Estimated by a model fitted to DFT

crystal  functional  remark  result
orthorhombic Li₂PdO₂(011) covered by fcc Pt(100)  estimated r2SCAN+rVV10  this method failed a lab check: work of separation  ideal work of separation (W_sep) 1.24 J m-2
loellingite FeAs₂(010) covered by orthorhombic VB(111)  estimated r2SCAN+rVV10  this method failed a lab check: work of separation  ideal work of separation (W_sep) 2.39 J m-2
Pm-3m HfRu(110) on P6/mmm MgB2(10-11)  estimated r2SCAN+rVV10  -  ideal work of separation (W_sep) 3.75 J m-2
trigonal MgI₂(0001) covered by monoclinic Ba₃As₁₄(011)  estimated r2SCAN+rVV10  -  ideal work of separation (W_sep) 0.15 J m-2
P-421c Pd4S(110) on Pnma Ni2Si(100)  estimated r2SCAN+rVV10  -  ideal work of separation (W_sep) 4.22 J m-2
P63/mmc Zr3Al3C5(0001) on Fm-3m ScSb(100)  estimated r2SCAN+rVV10  -  ideal work of separation (W_sep) 1.66 J m-2
P63mc AlN(0001)A on I41/a CaMoO4(001)  estimated r2SCAN+rVV10  -  ideal work of separation (W_sep) 1.15 J m-2
monoclinic MoO₂(010) covered by tetragonal Mo₅Ge₃(110)  estimated r2SCAN+rVV10  -  ideal work of separation (W_sep) 2.25 J m-2
rhombohedral PtTe(0001) covered by cubic Fe(111)  estimated r2SCAN+rVV10  -  ideal work of separation (W_sep) 2.56 J m-2
cubic MgAg(110) covered by rhombohedral Pd₂₀Te₇(112̄0)  estimated r2SCAN+rVV10  -  ideal work of separation (W_sep) 2.29 J m-2
cubic CuI(100) covered by orthorhombic NiSi(111)  estimated r2SCAN+rVV10  this method failed a lab check: work of separation  ideal work of separation (W_sep) 1.15 J m-2
Tl(0001)/Si-terminated Mo₃Si(110) (A15 structure) interface  estimated r2SCAN+rVV10  this method has passed no lab check, and failed one on pairs that react  separation work 1.32 J m-2
Pm-3m PdCu3(100) on Fm-3m LaMg3(110)  estimated r2SCAN+rVV10  -  ideal work of separation (W_sep) 2.98 J m-2
cubic TmAu(100) covered by L10 NbIr(110)  estimated r2SCAN+rVV10  -  ideal work of separation (W_sep) 3.61 J m-2
cubic InAs(100) covered by bcc Nb(110)  estimated r2SCAN+rVV10  this method failed a lab check: work of separation  ideal work of separation (W_sep) 2.78 J m-2
Pm-3m NiAl(110) on Pm-3m LaMg(110)  estimated r2SCAN+rVV10  -  ideal work of separation (W_sep) 2.5 J m-2
trigonal SrMg₂N₂(101̄1) covered by tetragonal YSi₂(001)  estimated r2SCAN+rVV10  this method failed a lab check: work of separation  ideal work of separation (W_sep) 1.16 J m-2
tetragonal TiSb₂(112) covered by orthorhombic FeAl₃Si₂(110)  estimated r2SCAN+rVV10  -  ideal work of separation (W_sep) 1.66 J m-2
orthorhombic Ag₃PS₄(010) covered by trigonal Ni₂In₃(0001)  estimated r2SCAN+rVV10  this method failed a lab check: work of separation  ideal work of separation (W_sep) 0.98 J m-2
hexagonal Pd₂Ge(101̄0) covered by B2 YAg(110)  estimated r2SCAN+rVV10  -  ideal work of separation (W_sep) 3.08 J m-2
cubic YPt₃(110) covered by cubic BaMoO₃(100)  estimated r2SCAN+rVV10  -  ideal work of separation (W_sep) 2.5 J m-2
orthorhombic Na₂PtO₂(011) covered by rhombohedral ScAlCO(011̄2)  estimated r2SCAN+rVV10  -  ideal work of separation (W_sep) 1.24 J m-2
tetragonal BiOCl(001) covered by tetragonal Ta₂B(001)  estimated r2SCAN+rVV10  this method failed a lab check: work of separation  ideal work of separation (W_sep) 0.92 J m-2
hexagonal Mg(0001) covered by cubic ThN(111)  estimated r2SCAN+rVV10  -  ideal work of separation (W_sep) 1.72 J m-2
R-3m PtCoO2(11-20) on Fm-3m K2Te(110)  estimated r2SCAN+rVV10  this method failed a lab check: work of separation  ideal work of separation (W_sep) 0.92 J m-2
Co(0001) on WSi2(101) (molybdenum disilicide structure)  estimated r2SCAN+rVV10  this method has passed no lab check, and failed one on pairs that react  separation work 4.21 J m-2
fcc Pb(110) covered by monoclinic NbSe₃(001)  estimated r2SCAN+rVV10  -  ideal work of separation (W_sep) 0.7 J m-2
rhombohedral RbLuSe₂(101̄1) covered by tetragonal CrO₂(101)  estimated r2SCAN+rVV10  this method failed a lab check: work of separation  ideal work of separation (W_sep) 0.62 J m-2
orthorhombic SrH₂(100) covered by monoclinic Ir₄Si₅(001)  estimated r2SCAN+rVV10  this method failed a lab check: work of separation  ideal work of separation (W_sep) 2.03 J m-2
Fm-3m Rb2PtCl6(111) on Pnma SrZnO2(001)  estimated r2SCAN+rVV10  -  ideal work of separation (W_sep) 0.7 J m-2
monoclinic Y₂Si₂O₇(110) covered by monoclinic NbSe₃(101̄)  estimated r2SCAN+rVV10  this method failed a lab check: work of separation  ideal work of separation (W_sep) 0.42 J m-2
Ti(0001)/SiC(101̄0) (4H structure) interface  estimated r2SCAN+rVV10  this method failed its lab check  separation work 4.33 J m-2